tetragonal CoPd2Pt (P4mm) by ML-r2SCAN meta-GGA -> minimum principal-axis bare plasma energy ħω_p,min 5.4 eV
trigonal Ga2Sr3Zn (P-3m1) by ML-r2SCAN meta-GGA -> minimum principal-axis bare plasma energy ħω_p,min 4.2 eV
orthorhombic B2MnTa2 (Immm) by ML-r2SCAN meta-GGA -> minimum principal-axis bare plasma energy ħω_p,min 3.2 eV
tetragonal CoHf3Pd (I4_1/amd) by ML-r2SCAN meta-GGA -> minimum principal-axis bare plasma energy ħω_p,min 2.1 eV
orthorhombic LaMgSi3 (Cmcm) by ML-r2SCAN meta-GGA -> minimum principal-axis bare plasma energy ħω_p,min 3.0 eV
Ni2Ga2Al (P4/mbm) by ML-r2SCAN meta-GGA -> minimum principal-axis bare plasma energy ħω_p,min 4.8 eV
rhombohedral Al3MoY2 (R-3m) by ML-r2SCAN meta-GGA -> minimum principal-axis bare plasma energy ħω_p,min 3.2 eV
Sc2MgPt3 (Cmmm) by ML-r2SCAN meta-GGA -> minimum principal-axis bare plasma energy ħω_p,min 6.3 eV
trigonal AuY2 (P-3m1) by ML-r²SCAN+rVV10 -> minimum principal-axis bare plasma energy ħω_p,min 2.5 eV
tetragonal Mo2NNiRh (P4/mmm) by ML-r2SCAN meta-GGA -> minimum principal-axis bare plasma energy ħω_p,min 4.2 eV
tetragonal Au2GaHfMg2Sn4Sr (P4mm) by ML-r2SCAN meta-GGA -> minimum principal-axis bare plasma energy ħω_p,min 2.0 eV
rhombohedral Ca4Si8TmY3 (R-3m) by ML-r²SCAN+rVV10 -> minimum principal-axis bare plasma energy ħω_p,min 1.7 eV
orthorhombic Si9Y3Zn2 (Immm) by ML-r2SCAN meta-GGA -> minimum principal-axis bare plasma energy ħω_p,min 3.3 eV
tetragonal Ru4Si4Y3 (I4/mmm) by ML-r2SCAN meta-GGA -> minimum principal-axis bare plasma energy ħω_p,min 2.7 eV
orthorhombic Au3Ga2Mg3Ti3Zr3 (Pnma) by ML-r2SCAN meta-GGA -> minimum principal-axis bare plasma energy ħω_p,min 1.4 eV
cubic Be7NiPd8 (Pm-3m) by ML-r²SCAN+rVV10 -> minimum principal-axis bare plasma energy ħω_p,min 4.9 eV
rhombohedral GaGe4Sn2 (R-3m) by ML-r2SCAN meta-GGA -> minimum principal-axis bare plasma energy ħω_p,min 3.4 eV
rhombohedral HfLaNi6 (R-3m) by ML-r2SCAN meta-GGA -> minimum principal-axis bare plasma energy ħω_p,min 2.5 eV
tetragonal La11P4Pd5Zn2 (P4mm) by ML-r2SCAN meta-GGA -> minimum principal-axis bare plasma energy ħω_p,min 1.1 eV
tetragonal CuMg4Pd3 (I4/mmm) by ML-r2SCAN meta-GGA -> minimum principal-axis bare plasma energy ħω_p,min 7.1 eV
In2Pd8Sb (P4/mmm) by ML-r2SCAN meta-GGA -> minimum principal-axis bare plasma energy ħω_p,min 3.8 eV
orthorhombic Mg6PdPt5 (Cmmm) by ML-r2SCAN meta-GGA -> minimum principal-axis bare plasma energy ħω_p,min 5.9 eV
triclinic Au2BiGe5Zn45 (P1) by ML-r2SCAN meta-GGA -> minimum principal-axis bare plasma energy ħω_p,min 4.0 eV
tetragonal Pd2PtRh (P4/mmm) by ML-r2SCAN meta-GGA -> minimum principal-axis bare plasma energy ħω_p,min 6.4 eV